In place of calculations or measurements, all entries below give a machine-learned model's estimate of what the named method would yield. Some random noise has been added.

The pair binding energy (neutral charge states, negative if unbound) for Ge with P occupying one Ge site sitting right next to an interstitial Zn atom, according to estimated HSE06, is 0.7 eV.
Density functional theory with estimated r2SCAN puts the interface segregation energy (lowest-energy interface site minus semiconductor bulk site) for the As-on-Si substitution at the plane of contact between Cr3Si and Si(110) (remark: an idealized interface) at about -0.56 eV.
Our estimated HSE06 estimate of the association energy (energy released on pairing, with all species neutral) for the 1NN complex of interstitial Ti with Li occupying one Sn site in SnO2 is 9.7 eV.
Method: estimated r2SCAN+rVV10; property: separation energy per unit area (after relaxation, impurity kept on the side that minimizes the energy); structure: the Cu(111)/N-ended TaN(0001) (tungsten carbide structure) stack with 11.5 atoms/nm² of N between the layers (remark: this method has passed no lab check, and failed one on pairs that react); value: 0.35 J/m2.
Entry for the Mo(110)/SrO-ended SrTiO3(001) (cubic perovskite structure) interface with B impurities at 6.6e14 cm⁻² (remark: this method failed a lab check: a work of adhesion's change between two substrates): estimated r2SCAN+rVV10 relaxed film-substrate work of separation = 1.7 J/m2.
As for the TaRh3/Si(001) interface with the Ti_i defect (remark: an idealized interface), the solute segregation energy (energy with the dopant at its preferred interface site less that with it in the semiconductor) with estimated r2SCAN comes out at -2.5 eV.
The estimated r2SCAN prediction for the interfacial work of separation of the AgMg(110)-on-ZrO2(111) (baddeleyite structure) interface carrying 4.0 atoms/nm² of O (remark: not checked against measurements) is about 1.6 J/m².
Estimated r2SCAN puts the relaxed separation energy per unit area for Al3Sc(111) deposited over 4.2e14 Cl atoms per square centimetre on rhombohedral trifluoride-type AlF3(01-12) (remark: not checked against measurements) at 0.55 J/m².
For a system consisting of SnO in which an empty O lattice site has captured the Pd_i defect, the estimated HSE06 neutral binding energy (referenced to the two isolated neutral defects, positive if pairing is favoured) is 2.0 eV.
